Surrogate-model predictions

| Crystal | Theory | Remark | Work of separation [J/m²] |
|---|---|---|---|
| CuAu(101)/TiAl-terminated antiperovskite-structured Ti3AlN(111) stack | ML-estimated r2SCAN+rVV10 | this method has passed no lab check, and failed one on pairs that react | 3.65 |
| P6_3/mmc Ti2GaN(0001) deposited on I4_1md NbP(103) | ML-estimated r2SCAN+rVV10 | - | 4.38 |